formula & symmetry & theory & result \\
\hline
cubic Cs2RbLuH6 & Fm-3m, no. 225 & ML-r2SCAN & volume 22.3 Å3/atom \\
orthorhombic Tl3PO4 & Imm2, no. 44 & ML-r2SCAN & vibrational contribution to the free energy at 100 K 50.7 meV atom⁻¹ \\